Q: What does ML-r²SCAN give for Rb2MoH5 (I4mm)?
A: The hole mass is 21 m_e.